Surrogate-model predictions for known or invented materials:

We ran ML-r²SCAN+rVV10 on orthorhombic TlAlCl4 (thallium tetrachloroaluminate) (Pnma, #62) and found that its estimated bandgap is 5.17 eV.